Surrogate-model predictions for possibly hypothetical materials

Calculations on Mg2Nb2O14Si2Te (P-31m, no. 162) with ML-G0W0 with spin-orbit coupling yield a predicted band gap of 5.07 eV.
With ML-r2SCAN, we obtain for GaLa3O6 (Cmc2_1, no. 36) an electronic permittivity of 4.01.
Calculations on Ge2Mg12Zn7(010) surface (Cmmm, no. 65) with ML-r2SCAN yield a surface energy of 0.74 J/m².
Calculations on a KSbO3/Ca0.5Pb0.5Sn0.5Ti0.5O3 heterostructure, coherently strained to (001)-oriented RbNbO3 with an ML model of a dielectric-dependent hybrid with spin–orbit coupling (remark: this method failed a lab check) yield an electron barrier from the first layer into the second of 3.23 eV.
Calculations on NbPS5(001) surface (P2_12_12_1, no. 19) (from the bulk band edges) with ML-HSE06 yield an ionization potential of 6.28 eV.
Calculations on AsGeTi (P4/nmm, no. 129) with ML-r2SCAN yield a bulk modulus of 121 GPa.
With ML-PBEsol, we obtain for InS2Sc2V(112) surface (P4/mmm, no. 123) a work function of 3.52 eV.
Calculations on a-Hf0.56La0.29Al0.15O1.78 with ML-r2SCAN (remark: a learned potential made the glass) yield a static dielectric constant of 19.5.
Calculations on ScRhO3 (P21/c) with ML-r2SCAN yield a mean electron effective mass of 3.1 electron masses.
With ML-r²SCAN with HSE06's shift, we obtain for amorphous aluminum silicon boron oxynitride (Si/(Al+Si+B) = 0.21, B/(Al+Si+B) = 0.17, N/(N+O) = 0.32) (remark: a learned potential made the glass; this method failed a lab check) a predicted Tauc gap of 5.20 eV.
Calculations on an InAs/In0.875Al0.125As0.6875P0.3125 heterostructure, coherently strained to (110)-oriented In0.5Al0.5As with ML-HSE06 with spin–orbit coupling (remark: this method failed a lab check) yield a hole barrier from the first layer into the second of 0.29 eV.
Calculations on Be2NbZr (Amm2, no. 38) with ML-r2SCAN yield a predicted band gap of 0.00 eV.
Calculations on Mg3Nb2O8 (R-3m, no. 166) with ML-r²SCANh yield an electronic permittivity of 3.27.
With ML-r²SCAN+rVV10, we obtain for As(0001) on Ti5Al2C3(0001) (remark: this method failed a lab check) a work of separation of 2.77 J/m².
Calculations on TiCuMn (Imma) with ML-r2SCAN yield a shear modulus of 72 GPa.
With ML-r2SCAN, we obtain for Al2InTi2Zr (F-43m, no. 216) a shear modulus of 64 GPa.